These calculated values have been blurred a little, so none is exact

Task: estimate the approximate HSE06 result for a vacancy–hafnium defect pair (v_{La}–Hf_{La}) in hexagonal La2O3 (P-3m1) (remark: a level of Hf_La(0) may be missing).
Answer: pair binding energy (Hf_{La}^0 + v_{La}^3- ⇌ (Hf_{La}–v_{La})^3-, positive if bound) 0.16 eV

Q: What does approximate HSE06 give for a silicon–magnesium defect pair (Si_{B}–Mg_{B}) in h-BN (P63/mmc)?
A: The pair binding energy (Mg_{B}^+ + Si_{B}^+ ⇌ (Mg_{B}–Si_{B})^2+, positive if bound) is 0.2 eV.

Task: estimate the approximate HSE06 result for a copper–zinc defect pair (Cu_{i}–Zn_{Si}) in diamond cubic Si (Fd-3m).
Answer: pair binding energy (Zn_{Si}^2- + Cu_{i}^+ ⇌ (Zn_{Si}–Cu_{i})^-, positive if bound) 1 eV

Task: estimate the approximate HSE06 result for a zirconium–scandium defect pair (Zr_{Hf}–Sc_{Hf}) in o-HfO2 (Pca21).
Answer: pair binding energy (Sc_{Hf}^0 + Zr_{Hf}^0 ⇌ (Sc_{Hf}–Zr_{Hf})^0, positive if bound) -0.08 eV

Q: What does approximate r2SCAN give for H_{i} diffusion in zinc-blende GaAs (charge state +1)?
A: The 3D migration barrier is 0.31 eV.

Q: What does approximate HSE06 give for a vacancy–silicon defect pair (v_{Al}–Si_{Al}) in theta-Al2O3 (C2/m) (remark: the host may rearrange around Si_Al–v_Al(+2); the host may rearrange around v_Al(+1))?
A: The pair binding energy (Si_{Al}^+ + v_{Al}^+ ⇌ (Si_{Al}–v_{Al})^2+, positive if bound) is -0.62 eV.

Q: What does approximate HSE06 give for Al on Ge's site next to a vacancy of O in rutile GeO2 (P42/mnm)?
A: The pair binding energy (Al_{Ge}^- + v_{O}^2+ ⇌ (Al_{Ge}–v_{O})^+, positive if bound) is 0.08 eV.

Task: estimate the approximate HSE06 result for Sb_{i} diffusion in bixbyite In2O3 (charge state +3) (remark: In r2SCAN a form with the displaced host atom further from the guest, or the host further rearranged, lies up to 0.4 eV below the lowest compact form).
Answer: 3D migration barrier 1.22 eV

Task: estimate the approximate HSE06 result for an oxygen–arsenic defect pair (O_{C}–As_{Si}) in 4H-SiC.
Answer: pair binding energy (As_{Si}^+ + O_{C}^0 ⇌ (As_{Si}–O_{C})^+, positive if bound) 2.32 eV

Q: What does approximate HSE06 give for Br_{i} diffusion in ordered zinc-blende In0.5Ga0.5As (charge state +1)?
A: The migration energy in the (0 0 1) plane is 1.2 eV.

Task: estimate the approximate HSE06 result for a phosphorus–fluorine defect pair (P_{Si}–F_{O}) in zircon-type ZrSiO4 (remark: some electrons of F_O–P_Si(-4) may be the host's own; the host may rearrange around F_O(-1); some electrons of P_Si(-3) may be the host's own).
Answer: pair binding energy (Fermi level at the host's own trapped electron's level, positive if bound) 1.4 eV

Q: What does approximate r2SCAN give for Cu_{i} diffusion in diamond-cubic Ge (charge state +1) (remark: The lowest form's or the saddle's largest moves, in the smaller cell and then in HSE06, add up to over 0.8 Å, so HSE06's value is less sure)?
A: The 3D migration barrier is 0.36 eV.